# Machine-learning estimates for known or invented materials (not first-principles results)

When In0.5625Al0.4375As0.0625P0.9375/MgS0.5Se0.5 on GaAs(001) is calculated with ML-HSE06 + spin-orbit coupling (remark: this method failed a lab check), the conduction band lineup (MgS$_{0.5}$Se$_{0.5}$ measured from In$_{0.5625}$Al$_{0.4375}$As$_{0.0625}$P$_{0.9375}$) is 0.16 eV.

We ran ML-DFT-r2SCAN on the (001) face of ordered HfGe0.5Si0.5Sr (P-4m2, no. 115) and found that its work function Φ is 2.30 eV.

When SrLa$_{2}$Au$_{4}$Se$_{6}$ (P$\bar{1}$) is calculated with ML-r2SCAN+rVV10, the K$_{0}$ is 45.8 GPa.

When the Ti$_{6}$NiPd$_{5}$(11$\bar{1}$) surface (C2/m) is calculated with ML-RPBE, the CH$_{3}$ adsorption energy using the revised PBE functional of Hammer, Hansen and Nørskov is 0.15 eV.